Estimates, from a fitted model

For each compound: ML-estimated highest optical phonon frequency [cm⁻¹]; ML-estimated formation enthalpy [eV/atom]
EuAsS₄, 450 -0.93
Y₂MoS₃O₁₂, 1200 -2.26
IrC₄S₄, 1600 0.21
CeZrGe₄, 260 -0.70
Ca3Cd3H12N8, 3000 -0.39